# ML estimates for materials that may not exist (not calculations)

[ML-r2SCAN+rVV10] stack of two NbNiTe5 monolayers (remark: this method failed a lab check): work of adhesion (Wad) = 0.35 J/m^2
[ML-r2SCAN+rVV10] bilayer Zr5As2Se4 (remark: this method failed a lab check): work of adhesion (Wad) = 0.38 J/m^2
[ML-r2SCAN+rVV10] bilayer Ti5P2Te4 (remark: this method failed a lab check): work of adhesion (Wad) = 0.38 J/m^2
[ML-r2SCAN+rVV10] stack of two NaYO2 monolayers (remark: this method failed a lab check): work of adhesion (Wad) = 0.39 J/m^2
[ML-r2SCAN+rVV10] stack of two AlI3 monolayers (remark: this method failed a lab check): work of adhesion (Wad) = 0.17 J/m^2
[ML-r2SCAN+rVV10] stack of two NbO2Br2 monolayers (remark: this method failed a lab check): work of adhesion (Wad) = 0.23 J/m^2
[ML-r2SCAN+rVV10] stack of two LaAsS4 monolayers (remark: this method failed a lab check): work of adhesion (Wad) = 0.26 J/m^2
[ML-r2SCAN+rVV10] stack of two Zr5P2S4 monolayers (remark: this method failed a lab check): work of adhesion (Wad) = 0.37 J/m^2
[ML-r2SCAN+rVV10] stack of two ZrTiS4 monolayers (remark: this method failed a lab check): work of adhesion (Wad) = 0.30 J/m^2
[ML-r2SCAN+rVV10] stack of two AsMoO4(OH) monolayers (remark: this method failed a lab check): work of adhesion (Wad) = 0.42 J/m^2
[ML-r2SCAN+rVV10] stack of two MnTe3 monolayers (remark: this method failed a lab check): work of adhesion (Wad) = 0.44 J/m^2
[ML-r2SCAN+rVV10] stack of two Ni2Al2S5 monolayers (remark: this method failed a lab check): work of adhesion (Wad) = 0.30 J/m^2
[ML-r2SCAN+rVV10] stack of two GaOBr monolayers (remark: this method failed a lab check): work of adhesion (Wad) = 0.22 J/m^2
[ML-r2SCAN+rVV10] stack of two TaTiSe3 monolayers (remark: this method failed a lab check): work of adhesion (Wad) = 0.35 J/m^2
[ML-r2SCAN+rVV10] stack of two Bi2Te3 monolayers (remark: this method failed a lab check): work of adhesion (Wad) = 0.30 J/m^2
[ML-r2SCAN+rVV10] bilayer Cu3Ge2O6Br2 (remark: this method failed a lab check): work of adhesion (Wad) = 0.26 J/m^2